Machine-learning estimates, not calculations

ML-estimated HSE06 gives the 1NN complex of an extra H atom between lattice sites with Y substituting for Ga in wurtzite GaN (space group P63mc) a complex binding energy with E_F at the valence band's top of 0.54 eV.

ML-HSE06 predicts that a complex of Mg on the Ga site and a Ni atom at an interstitial site in zinc-blende GaAs has a binding energy (positive if they attract) (Fermi level at mid-gap) of 0.22 eV.

ML-predicted HSE06 gives O at an interstitial site immediately neighbouring Fe on the Al sublattice in alpha-Al2O3 a binding energy (attraction positive) for Fe_Al(0) + O_i(0) → Fe_Al–O_i(0) of 0.47 eV.

ML-estimated HSE06 gives the P_Si-Li_i complex in silicon a binding energy of the neutral pair of -0.01 eV.

ML-predicted HSE06 predicts that Y on the Al sublattice as a nearest neighbour of a single Cr interstitial in wurtzite AlN has an equilibrium binding energy at the valence band's top of 0.2 eV.

ML-predicted HSE06 predicts that the Mn_Si-Sn_Si complex in ZrSiO4 (space group I41/amd) has a complex binding energy, Mn_Si(+3) + Sn_Si(0) → Mn_Si–Sn_Si(+3) of -0.04 eV.

ML-HSE predicts that a pair made of a S dopant on a Si site and a vanadium dopant on a C site in 4H-carborundum has a binding energy (positive if they attract) (S_Si(+1) + vanadium_C(0) → S_Si–vanadium_C(+1)) of 2.03 eV.

surrogate HSE06 gives germanium on the indium site next to a Be_i interstitial in zinc-blende InP (space group F-43m) a binding energy at E_F = the valence band's top of -0.67 eV.

ML-predicted HSE06 predicts that the Sc_Ti-Si_Ti pair in rutile TiO2 has a binding energy (positive if they attract) (Sc_Ti(-1) + Si_Ti(+1) → Sc_Ti–Si_Ti(0)) of 0.17 eV.

surrogate HSE06 gives a vacant Ga site and Mo on the Ga sublattice on neighbouring sites in β-Ga2O3 (space group C2/m) an equilibrium binding energy at the conduction band's bottom of 0.49 eV.

estimated HSE06 gives a complex of Y substituting for Si and a H interstitial in sinoite (Si2N2O) a binding energy (positive if they attract) (Y_Si(-1) + H_i(-1) → Y_Si–H_i(-2)) of -0.29 eV.

surrogate HSE06 gives a Cu interstitial next to interstitial F in rhombohedral LaAlO3 a binding energy of the 0 complex of 0.55 eV.

ML-HSE06 gives C on the La sublattice and the O_La substitutional defect side by side in A-type La2O3 a binding energy for C_La(+1) + O_La(-3) → C_La–O_La(-2) of 1.45 eV.

ML-predicted HSE06 gives the Ge_C-Pt_C complex in diamond a binding energy (positive if they attract) (Fermi level at mid-gap) of -0.22 eV.

ML-predicted HSE06 predicts that the Te-on-Ge substitution adjacent to a single Pt atom replacing Ge in α-Ge has a neutral binding energy of 1.85 eV.

ML-predicted HSE06 predicts that P on the N sublattice as a nearest neighbour of an extra Be atom between lattice sites in bulk hexagonal BN has a binding energy at E_F = the valence band's top of 0.18 eV.

ML-HSE06 predicts that the K_i-O_i complex in alpha-quartz SiO2 (space group P3221) has an association energy for K_i(+1) + O_i(-1) → K_i–O_i(0) of 1.7 eV.

estimated HSE06 predicts that one Zr atom in place of a host Zn atom next to one N atom in place of a host O atom in wurtzite ZnO has an association energy for N_O(0) + Zr_Zn(+2) → N_O–Zr_Zn(+2) of 0.13 eV.

ML-predicted HSE06 gives the nearest-neighbour pair of a single Y atom replacing Si and Mn substituting for Hf in zircon-type HfSiO4 a binding energy (attraction positive) for Mn_Hf(-1) + Y_Si(-1) → Mn_Hf–Y_Si(-2) of 0.26 eV.

ML-estimated HSE06 gives a nearest-neighbor pair of an extra, interstitial O atom and Si substituting for Zr in Hf0.5Zr0.5O2 in hafnia's polar orthorhombic form, with Hf and Zr in alternate (001) planes a Fermi-level-dependent binding energy at the host's own trapped hole's level of 0.54 eV.

ML-HSE06 gives substitutional Re on the Mg site directly beside the Ga-on-O substitution in rock-salt MgO a binding energy of the pair in charge state +6 of -2.06 eV.

ML-predicted HSE06 predicts that the Lu_Si substitutional defect and one Mg atom in place of a host Si atom on neighbouring sites in β-Si3N4 (space group P63/m) has a complex binding energy, Lu_Si(+1) + Mg_Si(0) → Lu_Si–Mg_Si(+1) of 1.39 eV.

estimated HSE06 gives Al on Zr's site next to interstitial N in monoclinic ZrO2 (space group P21/c) a charge-conserving binding energy for Al_Zr(-1) + N_i(+1) → Al_Zr–N_i(0) of 1.29 eV.

surrogate HSE06 predicts that interstitial Fe as a nearest neighbour of the Ni_i defect in baddeleyite-type HfO2 has a binding energy with pair and constituents neutral of 0.47 eV.